Surrogate-model predictions

## beta-SiC, Cl_i interstitial beside substitutional O on the C sublattice
ML-estimated HSE06 results
binding energy of the complex formed via O_C(+2) + Cl_i(-1) → O_C–Cl_i(+1): 2.89 eV

## monoclinic HfO2, complex of interstitial H and an extra, interstitial Hf atom
surrogate HSE06 results
binding energy (attraction positive) for H_i(+1) + Hf_i(+2) → H_i–Hf_i(+3): 0.97 eV

## θ-Al2O3 [C2/m], yttrium atom occupying an aluminum site beside silicon substituting for aluminum
ML-HSE06 results
binding energy (positive if they attract) (Fermi level at the valence band's top): -0.11 eV

## diamond cubic Si, interstitial nitrogen paired with a sodium interstitial
ML-estimated HSE06 results
binding energy in the neutral charge state: 1.48 eV